formula; method; remark; electron barrier [eV]
ScCo contact on AlAs(110); ML-r2SCAN with HSE06 band edges; this method failed a lab check; 0.58